Crystal & Symmetry & Functional & Debye temperature [K] \\
\hline
Mg6Zn6FeSi4Pt & P-62m & ML-DFT (r2SCAN) & 385 \\
CaGdAl18AsO32 & P42/m & ML-DFT (r2SCAN) & 829 \\
TlCr2PaO8 & C2/m & ML-DFT (r2SCAN) & 230 \\
Rb4Pr3CrFeCo3O17 & Cm & ML-r2SCAN+U & 367 \\
YbNdGa4Ge4 & R-3m & ML-DFT (r2SCAN) & 278 \\
MgBi2O4 & Cmcm & ML-r2SCAN+U & 271 \\
Ca6RhNi2 & P-62m & ML-DFT (r2SCAN) & 260 \\
Ca3Y21Sn32Pd16 & I-43m & ML-DFT (r2SCAN) & 257 \\
ScTi13 & Fm-3c & ML-DFT (r2SCAN) & 367 \\
ScNiC & P42/mmc & ML-DFT (r2SCAN) & 559 \\
CaBe2Al & F-43m & ML-DFT (r2SCAN) & 564 \\
Sc4Pd3Pt & R-3m & ML-DFT (r2SCAN) & 292 \\
Hf2Th3TiSi9 & P-3m1 & ML-DFT (r2SCAN) & 389 \\
Sr6Ca2Ga2Si4Mo3 & P3 & ML-DFT (r2SCAN) & 258 \\
NaPrTe2 & R-3m & ML-r2SCAN+rVV10 & 199 \\
Zr9SnGe2O2 & Pmma & ML-DFT (r2SCAN) & 365 \\
Gd4Mg2InClF16 & I4mm & ML-r2SCAN+rVV10 & 335 \\
Mg2Os5GeB2 & P4/mbm & ML-DFT (r2SCAN) & 417 \\
Sc3Pb2 & P4/mbm & ML-DFT (r2SCAN) & 261 \\
Ba2CaAuO6 & Fm-3m & ML-DFT (r2SCAN) & 376 \\
ScRu2Si & P4/mmm & ML-DFT (r2SCAN) & 467 \\
Nb2PdSe2Te4 & C2/m & ML-r2SCAN+rVV10 & 185 \\
Zr2YAu2 & P4/mbm & ML-DFT (r2SCAN) & 203 \\
VNi4Ge & C2/m & ML-DFT (r2SCAN) & 437 \\